# A fitted model's guesses for known or invented materials

ML-r2SCAN run on SrAg₈Al₄ [#139] finished: predicted band gap = 0.0 eV
ML-r2SCAN run on AlCr6B18Pt2 [P4/mmm] finished: predicted band gap = 0.0 eV